{"compound": "manganese iron niobium oxide Mn2FeNbO6", "space_group": "#35", "method": "ML-r²SCAN+U", "minimum lattice thermal conductivity [W/(m K)]": 1.51}